Values estimated by a neural network for real and hypothetical materials (not simulated directly)

[ML-DFT (r2SCAN)] CaSrMg [P63/mmc, hexagonal]: ⟨ε2^inter⟩ (800–2500 nm) = 25
[ML-DFT (r2SCAN)] TmAlGe [Cmcm, orthorhombic]: ⟨ε2^inter⟩ (800–2500 nm) = 22
[ML-DFT (r2SCAN)] Ho3InV [Pm-3m]: ⟨ε2^inter⟩ (800–2500 nm) = 26
[ML-DFT (r2SCAN)] RhIrAl2 [P4/mmm]: ⟨ε2^inter⟩ (800–2500 nm) = 22
[ML-DFT (r2SCAN)] YbCo6Ni3S14 [R3m, rhombohedral]: ⟨ε2^inter⟩ (800–2500 nm) = 19
[ML-DFT (r2SCAN)] Sr2CaMgAl8Ni2Au2 [P4mm]: ⟨ε2^inter⟩ (800–2500 nm) = 33
[ML-DFT (r2SCAN)] Pd5Al [Cmmm]: ⟨ε2^inter⟩ (800–2500 nm) = 48
[ML-DFT (r2SCAN)] YSc3Pd2 [Pmc21, orthorhombic]: ⟨ε2^inter⟩ (800–2500 nm) = 31
[ML-DFT (r2SCAN)] MoMg2 [P63/mmc]: ⟨ε2^inter⟩ (800–2500 nm) = 42
[ML-DFT (r2SCAN)] BaCa2Ag4 [Immm, orthorhombic]: ⟨ε2^inter⟩ (800–2500 nm) = 31
[ML-r2SCAN+rVV10] KCu5Ag2Bi2Te10 [R-3]: ⟨ε2^inter⟩ (800–2500 nm) = 19
[ML-DFT (r2SCAN)] Zr3Te [P21/m, monoclinic]: ⟨ε2^inter⟩ (800–2500 nm) = 38
[ML-DFT (r2SCAN)] Zr3NiPtAuAl3 [P-6, hexagonal]: ⟨ε2^inter⟩ (800–2500 nm) = 37
[ML-r2SCAN+rVV10] La4AsTe4 [C2/m, monoclinic]: ⟨ε2^inter⟩ (800–2500 nm) = 1
[ML-DFT (r2SCAN)] ScAuGaAl [Amm2]: ⟨ε2^inter⟩ (800–2500 nm) = 31
[ML-r2SCAN+rVV10] In3Bi2 [Immm]: ⟨ε2^inter⟩ (800–2500 nm) = 58
[ML-DFT (r2SCAN)] BaMg3Au [P21/m, monoclinic]: ⟨ε2^inter⟩ (800–2500 nm) = 46
[ML-DFT (r2SCAN)] ZrRh2Co [P4/mmm, tetragonal]: ⟨ε2^inter⟩ (800–2500 nm) = 34
[ML-DFT (r2SCAN)] Mn2CoPt9 [P4/mmm, tetragonal]: ⟨ε2^inter⟩ (800–2500 nm) = 48
[ML-DFT (r2SCAN)] MnTi2S4 [Fd-3m, cubic]: ⟨ε2^inter⟩ (800–2500 nm) = 7
[ML-DFT (r2SCAN)] Ca2RhPt3Ga4 [P-4m2, tetragonal]: ⟨ε2^inter⟩ (800–2500 nm) = 45
[ML-DFT (r2SCAN)] Tl10Si3As3 [P-62m, hexagonal]: ⟨ε2^inter⟩ (800–2500 nm) = 29
[ML-DFT (r2SCAN)] Hf2NbAu [P4/mmm, tetragonal]: ⟨ε2^inter⟩ (800–2500 nm) = 37
[ML-DFT (r2SCAN)] Ni5MgAu2 [I4/mmm, tetragonal]: ⟨ε2^inter⟩ (800–2500 nm) = 47
[ML-DFT (r2SCAN)] Sr2MgIn3 [Cm]: ⟨ε2^inter⟩ (800–2500 nm) = 24
[ML-DFT (r2SCAN)] Sr3Si2 [P4/mbm, tetragonal]: ⟨ε2^inter⟩ (800–2500 nm) = 11
[ML-DFT (r2SCAN)] Sr2Pt4InSn [P-3m1, trigonal]: ⟨ε2^inter⟩ (800–2500 nm) = 22
[ML-DFT (r2SCAN)] TiPd5Pt6 [Cmmm]: ⟨ε2^inter⟩ (800–2500 nm) = 69
[ML-DFT (r2SCAN)] HfVIr [Imma, orthorhombic]: ⟨ε2^inter⟩ (800–2500 nm) = 38
[ML-DFT (r2SCAN)] La2Ir3Al9 [Cmcm, orthorhombic]: ⟨ε2^inter⟩ (800–2500 nm) = 15
[ML-r2SCAN+rVV10] Mo3SiAs3 [P63/m, hexagonal]: ⟨ε2^inter⟩ (800–2500 nm) = 22
[ML-DFT (r2SCAN)] Mg2NiPd [Fm-3m, cubic]: ⟨ε2^inter⟩ (800–2500 nm) = 21